Read every value below as a machine-learned estimate of what the stated method would give, not as a calculation or measurement. Some random noise has been added.

As for substitutional Br on the Ge site immediately neighbouring substitutional Fe in Ge (Fd-3m), the binding energy (neutral pair relative to its separate neutral parts, positive if bound) with ML-estimated HSE06 comes out at 1.6 eV.
Going by ML-estimated HSE06, the neutral-pair binding energy for the Br-on-Si substitution directly beside Sc at a site normally held by Si in SiGe should be about 1.17 eV.
Estimated total neutral-cluster binding energy for the vacancy-centred B4V cluster in Si (ML-estimated HSE06): about 2.4 eV.
The entry for an interstitial Au atom added to a dopant-vacancy complex of composition SeV in Ge (Fd-3m) records the ML-estimated HSE06 interstitial binding energy (relative to the existing neutral cluster and a distant neutral interstitial, positive if bound) as 3.9 eV.
